Estimates, from a fitted model

Columns: ML-estimated Debye temperature [K]; ML-estimated room-temperature thermal conductivity [W/(m K)]; ML-estimated Young's modulus [GPa]
As1.119Ge1.955P0.746Sn0.432Te4.748: 195 0.75 51
Cr7Ce3: 247 5.6 72
Be3Al2Si6S18: 392 2.66 63
Al3Fe6Co4Si7Au2: 482 6.8 250
tetragonal NdPt2P2 (I4/mmm): 273 16.1 160
Ba0.94Eu0.06O: 276 1.41 90
Sn0.2Ga0.8: 221 46.6 55
SrAg2GeSe4: 176 0.51 40